The following values are all machine-learning estimates of the named functional's results, rather than calculations or measurements. Some random noise has been added.

The ML-estimated r2SCAN value of the work of separation for Ti(0001) deposited over Zr at a dose of 6.3e14 cm^-2 on WC-ended W2C(110) (ζ-Fe2N structure) (remark: not checked against measurements) is 3.8 J/m2.
System: the Mo(110)/C-ended ζ-Fe2N-type W2C(110) junction incorporating 5.0e14 atoms/cm² of Mg (remark: not checked against measurements); functional: ML-estimated r2SCAN; relaxed film-substrate work of separation: about 2.4 J/m².
For the separation energy per unit area (after relaxation, impurity kept on the side that minimizes the energy) for the interface between Ta(110) and N-ended ε-Fe2N-type Ta2N(-12-11) containing 4.9e14 C atoms per square centimetre (remark: not checked against measurements), the ML-estimated r2SCAN value is 3.93 J/m².
What does ML-estimated r2SCAN+rVV10 give for the work of separation after relaxation of a layer of Rh(111) on a substrate of rutile-type TiO2(101) with a sheet density of 8.0e14 Mn atoms per cm² sandwiched between them (remark: this method failed a lab check: a work of adhesion's change between two substrates)? 1.93 J/m2.
Checked the ML-estimated r2SCAN relaxed work of adhesion for the Sn(100)/ZrN(110) (rock salt structure) stack with an amount of S equivalent to 0.60 ML between the layers (remark: not checked against measurements) and got about 0.0 J/m2.
Result for the NiAl(110)/Si-ended Ti3SiC2(0001) (312 MAX structure) interface after the addition of S at a coverage of 0.38 ML (remark: this method has passed no lab check, and failed one on pairs that react), ML-estimated r2SCAN+rVV10 level, relaxed work of separation (impurity left on the energetically preferred surface): 1.3 J/m².
For the film-substrate work of separation (including relaxation, with the impurity remaining on the surface where it is more stable) for La2SiO5(100) (X1 oxyorthosilicate structure) coated with Co(0001), with F at an areal density of 6.7 nm^-2 at the boundary (remark: not checked against measurements), the ML-estimated r2SCAN value is about 0.7 J/m2.
We report the ML-estimated r2SCAN+rVV10 impurity-modified work of separation for an overlayer of Nb(110) on HfSi(210) (FeB structure) with 0.43 ML of N at the buried interface (remark: this method has passed no lab check, and failed one on pairs that react) as 3.1 J/m².
In this work, the work of adhesion (energy per area to part the interface into relaxed surfaces, leaving the impurity where the energy is lower) for Pt(111) on rock salt-type MgO(110) with B at 5.7 atoms per nm² trapped beneath the film (remark: this method failed a lab check: a work of adhesion's change between two substrates) at the ML-estimated r2SCAN+rVV10 level is about 3.4 J/m2.
Modelling an interface holding 10.3 atoms of Cl per square nanometre between Ag(001) and Al-ended 211 MAX-type Ti2AlC(0001) (remark: this method has passed no lab check, and failed one on pairs that react) with ML-estimated r2SCAN+rVV10, one finds that the relaxed separation work (lower of the values for leaving the impurity on the film or on the substrate) is 0.8 J/m².
Property: work of adhesion (energy per area to part the interface into relaxed surfaces, leaving the impurity where the energy is lower); system: TiAl(101) on orthorhombic perovskite-type CaZrO3(001) with N at an areal density of 13.0 nm^-2 trapped beneath the film (remark: not checked against measurements); ML-estimated r2SCAN value: 1.1 J/m².
